Neural-network predictions for possibly hypothetical materials (not simulated directly):

* TaV2 on 4H-SiC(0001): ML-DFT-r2SCAN areal energy density of the interface 0.75 J/m^2